Estimated by a model fitted to DFT

formula & system & theory & remark & result \\
\hline
3C-SiC & interstitially diffusing Mo carrying total charge +4 & estimated r2SCAN & - & kinetic barrier to long-range diffusion 2.76 eV \\
monoclinic HfO2 & one Ni atom in place of a host Hf atom and substitutional W on the Hf site side by side & estimated HSE06 & shallow levels aren't counted & +1/0 level, VBM-referenced 1.21 eV \\